A fitted model's guesses for materials that may not exist.

Crystal; Symmetry; Method; Remark; Estimated E_g [eV]
HoCoGe; P4/nmm; ML-r2SCAN+rVV10; 4f levels left out; 0.00
La2IrPtSn4; Amm2; ML-DFT-r2SCAN; -; 0.00